Estimated by a model fitted to DFT

## Pm-3m YbHg(110) on P6/mmm LaGa2(10-12)
ML-predicted r²SCAN+rVV10 results
interfacial work of separation: 1.9 J/m2